Crystal	Method	n-type Schottky barrier height [eV]
La(001) on CaF2(111) (fluorite structure)	ML-r2SCAN+rVV10 with HSE06 band edges	1.89
nickel (111) deposited on lithium metasilicate-type lithium metasilicate (100)	ML-r2SCAN+rVV10 with HSE06 band edges	3.40
gold (001) deposited on fluorite-type thorium dioxide (111)	ML-r2SCAN+rVV10 with HSE06 band edges	3.19
tungsten (110) deposited on orthorhombic perovskite-type strontium stannate (001)	ML-r2SCAN+rVV10 with HSE06 band edges	-0.13